Surrogate-model predictions

estimated hybrid DFT (HSE06) predicts that O at an interstitial site complexed with Be at an interstitial site (Oᵢ–Beᵢ) in diamond cubic silicon has a binding energy for (Beᵢ–Oᵢ)⁰ from Beᵢ⁰ + Oᵢ⁰ (positive = bound) of 0.74 eV.